# Predictions of a model fitted to DFT (not simulated directly)

GaAs–InAsP (P fraction 0.75) heterointerface, strained to InAs (001) by ML-HSE06 with spin–orbit coupling (remark: this method failed a lab check) => electron barrier from the first layer into the second 0.15 eV
Hg0.3125Mg0.6875Se0.1875Te0.8125/MgTe on ZnTe(001) by ML-HSE06 with spin–orbit coupling (remark: this method failed a lab check) => electron barrier from the first layer into the second 1.03 eV
AlGaAs (Al fraction 0.3125)–GaAsP (P fraction 0.125) heterointerface, strained to Zn0.625Cd0.375Se (001) by ML-HSE06 with spin–orbit coupling (remark: this method failed a lab check) => electron barrier from the first layer into the second -0.18 eV
ZnS0.0625Te0.9375/ZnSe0.125Te0.875 on InAs(001) by ML-HSE06 with spin–orbit coupling (remark: this method failed a lab check) => electron barrier from the first layer into the second -0.07 eV
In0.25Al0.75N/Mg0.0625Cd0.25Zn0.6875O on GaN(0001) by ML-HSE06 with spin–orbit coupling (remark: this method failed a lab check) => electron barrier from the first layer into the second -0.91 eV
InGaAs (In fraction 0.25)–InAlAs (In fraction 0.4375) heterointerface, strained to GaAs (001) by ML-HSE06 with spin–orbit coupling (remark: this method failed a lab check) => electron barrier from the first layer into the second 0.44 eV
GaSb–Al0.75Ga0.25As0.0625Sb0.9375 heterointerface, strained to InAs (001) by ML-HSE06 with spin–orbit coupling (remark: this method failed a lab check) => electron barrier from the first layer into the second 0.39 eV
InGaN (In fraction 0.1875)–AlN heterointerface, strained to GaN (10−10) by ML-HSE06 with spin–orbit coupling (remark: this method failed a lab check) => electron barrier from the first layer into the second 1.62 eV